Estimates, from a fitted model

For each compound: ML-estimated formation enthalpy [eV/atom]; ML-estimated Debye temperature θ_D [K]; ML-estimated incompressibility [GPa]; ML-estimated thermal conductivity [W/(cm K)]; ML-estimated highest Γ-point phonon frequency [cm-1]
Bi1 F4, -2.06 226 29.1 0.0154 568
K0.8Cs0.2Dy2Cl7, -2.55 189 23.2 0.0078 288
Ge1 Ni1 Yb1, -0.72 247 101 0.132 234
SnAu3, -0.10 144 116 0.406 136
Ag16 Rb2 S6 Se3, -0.30 158 48.8 0.00251 290
As2Os0.82Ru0.18, -0.30 426 170 0.112 325
Be17 O29 Sr12, -3.13 544 111 0.0459 985
AlI, -0.49 172 17.5 0.0179 284